ML-r2SCAN predicts that a (001)-oriented Ag₄Cr₂SnTe₈Y surface (space group C2/m, no. 12) has a γ_surf of 0.32 J/m^2.

ML-r2SCAN predicts that a (112̄0)-oriented AlAsCdSe surface (space group R3m, no. 160) has an ionization potential of 5.79 eV.